aluminum arsenide (110) on a barium orthovanadate (0001) substrate, fit 2 by ML-r2SCAN+rVV10 (remark: this method failed a lab check) -> W_sep 0.21 J m⁻²
zirconium monosilicide (010) on a strontium titanate (100) substrate, fit 2 by ML-r2SCAN+rVV10 (remark: this method failed a lab check) -> W_sep 1.52 J m⁻²
chromium aluminum carbide (0001) on a NaErS2(10-14) substrate by ML-r2SCAN+rVV10 (remark: this method failed a lab check) -> W_sep 1.66 J m⁻²
Im-3m Ta(100) on I4/mmm HfH2(101) by ML-r2SCAN+rVV10 (remark: this method failed a lab check) -> W_sep 3.28 J m⁻²
body-centered cubic tungsten(100) on an A15 tungsten(110) substrate by ML-r2SCAN+rVV10 (remark: this method failed a lab check) -> W_sep 6.96 J m⁻²
thallium antimony telluride (11-20) on a hafnium ditelluride (0001) substrate by ML-r2SCAN+rVV10 (remark: this method failed a lab check) -> W_sep 0.29 J m⁻²
Sr2ZnN2(001) on a silver metagermanate (010) substrate by ML-r2SCAN+rVV10 (remark: this method failed a lab check) -> W_sep 1.83 J m⁻²
Fm-3m Cu(100) on Fd-3m TiW(110) [bcc (110)] by ML-r2SCAN+rVV10 (remark: this method failed a lab check) -> W_sep 4.09 J m⁻²